Ca4La2FeSn6Pd2Rh8 in Cmcm by ML-r2SCAN meta-GGA -> plasma frequency 2.2 eV
Ag2CrBa4S25 in I222, neutral chromium vacancy (VCr), chromium chemical potential at its upper limit by ML-r2SCAN+rVV10 -> formation energy 3.6 eV
VNi3O5 in Cm by ML-r2SCAN+U -> bulk modulus 185 GPa
Hf6LiN4 in Cmcm by ML-r2SCAN meta-GGA -> shear modulus 118 GPa
interface between crystalline Nb3ZrC4 and a-Al2O3 by ML-r2SCAN meta-GGA (remark: a learned potential made the glass; this method failed a lab check) -> effective work function 4.0 eV
Ru8CsSi6As2 in P4/mmm, single Si ↔ Ru site swap, charge: 0 by ML-r2SCAN meta-GGA -> energy to exchange two nearby atoms 3.3 eV
film of I4_1/amd Sn(110) on Pm-3n V3Si(111) by ML-r2SCAN+rVV10 (remark: this method failed a lab check) -> work of separation 3.1 J/m²
GaSb/In0.375Al0.1875Ga0.4375As0.5P0.5, coherently strained to (001)-oriented InP by ML-HSE06 + spin-orbit coupling (remark: this method failed a lab check) -> electron barrier from the first layer into the second -0.4 eV
a-SiO2/(Ga,Nb)Ox/a-HfO2 (Ga:Nb = 75:25 in the interlayer) by ML-r2SCAN meta-GGA (remark: a learned potential made the glass; this method failed a lab check; the HfO2 is largely crystalline) -> threshold shift 0.09 V
N2Te2Se in R-3m by ML-r2SCAN meta-GGA -> electronic permittivity by r2SCAN 17
amorphous Si58Ga22Pb20 oxynitride with 45% N by ML-r2SCAN meta-GGA (remark: a learned potential made the glass) -> static dielectric constant 11
AlN in P63mc, Si on Al's site, in the growth that favours it most by ML-r2SCAN with HSE06 band edges (remark: further charges may be stable) -> formation energy with Fermi level in mid gap -0.5 eV
Fe2Ge (112) surface in Pnma by ML-r2SCAN meta-GGA -> adsorption energy of F by r2SCAN -0.9 eV
amorphous Te0.42Sb0.4Ge0.18 by ML-r2SCAN+rVV10 (remark: a learned potential made the glass) -> density 5.8 g/cm³
Pd3AgSr in P21/m, (20-1) surface by ML-RPBE -> adsorption energy of N by RPBE 1.1 eV
AgAs15 in P-1, Ag on As's site by ML-HSE06 hybrid DFT (remark: further charges may be stable) -> transition level above valence band (+1/0) 0.1 eV